Q: What does ML-r2SCAN+D4 give for Y8Cu15Se7S8 in I-4m2?
A: The shear elastic modulus is 39.7 GPa.

Task: estimate the ML-r2SCAN meta-GGA result for CaMg2Ge6Pd6Rh3 in P6/mmm.
Answer: shear elastic modulus 51 GPa

Task: estimate the ML-r2SCAN+rVV10 result for InAu2Bi in P63/mmc.
Answer: shear elastic modulus 19.5 GPa

Q: What does ML-r2SCAN meta-GGA give for TiSn2 in Fddd?
A: The shear elastic modulus is 51 GPa.

Task: estimate the ML-r2SCAN meta-GGA result for NbIr3Sn4 in P-1.
Answer: shear elastic modulus 55 GPa

Q: What does ML-r2SCAN+rVV10 give for V3PC4N8F4 in P-1?
A: The shear elastic modulus is 27.4 GPa.

Task: estimate the ML-r2SCAN meta-GGA result for Gd2TiBe6Si2N10 in Cm.
Answer: shear elastic modulus 123 GPa

Q: What does ML-r2SCAN meta-GGA give for Ni2CuAl3 in Pbcn?
A: The shear elastic modulus is 81 GPa.

Q: What does ML-r2SCAN meta-GGA give for ordered La3Ga0.5Al0.5 in I4/mmm?
A: The shear elastic modulus is 20.3 GPa.

Q: What does ML-r2SCAN meta-GGA give for Y6V3In3PtAu6 in P-1?
A: The shear elastic modulus is 36.2 GPa.

Task: estimate the ML-r2SCAN meta-GGA result for RbWCl6 in C2/c.
Answer: shear elastic modulus 5.8 GPa

Q: What does ML-r2SCAN meta-GGA give for SbAl6Sn2 in P-3m1?
A: The shear elastic modulus is 19.7 GPa.

Task: estimate the ML-r2SCAN+rVV10 result for Ra6AgTe5 in P21/m.
Answer: shear elastic modulus 13.1 GPa

Q: What does ML-r2SCAN meta-GGA give for LiBiNb3Cl9 in C2/m?
A: The shear elastic modulus is 10.2 GPa.

Q: What does ML-r2SCAN meta-GGA give for U2SnTe4 in Cmcm?
A: The shear elastic modulus is 20.6 GPa.

Q: What does ML-r2SCAN+rVV10 give for Rb2ThTe3 in C2/m?
A: The shear elastic modulus is 12.5 GPa.

Task: estimate the ML-r2SCAN+U+rVV10 result for ZnMoO4 in Cmcm.
Answer: shear elastic modulus 39.0 GPa

Task: estimate the ML-r2SCAN+rVV10 result for Sr3InSe4Br in I4/mcm.
Answer: shear elastic modulus 22.8 GPa

Task: estimate the ML-r2SCAN+U result for Y2Mo4O15 in P21/c.
Answer: shear elastic modulus 27.9 GPa

Q: What does ML-r2SCAN meta-GGA give for Nb3N2 in P-1?
A: The shear elastic modulus is 129 GPa.

Task: estimate the ML-r2SCAN meta-GGA result for Ti2AgSi3 in Pmmn.
Answer: shear elastic modulus 77 GPa

Q: What does ML-r2SCAN meta-GGA give for TiPdIrNi in Cmmm?
A: The shear elastic modulus is 115 GPa.

Q: What does ML-r2SCAN meta-GGA give for Ba4CoTa2NbF12 in R-3m?
A: The shear elastic modulus is 27.9 GPa.

Task: estimate the ML-r2SCAN meta-GGA result for Ba8Ga3Ag2Sn9Pd in Pnma.
Answer: shear elastic modulus 22.0 GPa